Rough figures, taken from calculations and perturbed at random

Formula	Space group	System	Method	Remark	Result
monoclinic HfO2	-	In_Hf-S_O pair	approximate HSE06	a level of In_Hf–S_O may be missing	binding energy with the Fermi level at mid-gap 0.51 eV
Hf0.5Zr0.5O2 in hafnia's polar orthorhombic form, with Hf and Zr in alternate (001) planes	-	H_i-O_i pair	approximate HSE06	the host may rearrange around O_i(+2)	binding energy evaluated at the host's own trapped hole's level -0.93 eV
wurtzite AlN	-	1NN complex of the S_N substitutional defect with a vacancy on the N sublattice	approximate HSE06	-	energy gain upon S_N(0) + v_N(-1) → S_N–v_N(-1) 1.7 eV
α-Al2O3	-	complex of the V_O defect and Ge substituting for Al at nearest-neighbour separation	approximate HSE06	Ge_Al–v_O can rearrange into a lower defect	stabilization energy of the pair in Ge_Al(-1) + v_O(0) → Ge_Al–v_O(-1) 1.64 eV
wurtzite GaN	-	Ga vacancy and Ca occupying one Ga site side by side	approximate HSE06	the host may rearrange around Ca_Ga–v_Ga(0); Ca_Ga–v_Ga can rearrange into a lower defect	binding energy (positive if they attract) (Ca_Ga(-1) + v_Ga(+1) → Ca_Ga–v_Ga(0)) 2.18 eV
α-quartz SiO2	P3221	Mg at a site normally held by Si and one C atom in place of a host O atom side by side	approximate HSE06	C_O–Mg_Si(+1) may not be converged	complex binding energy for total charge +1 8.05 eV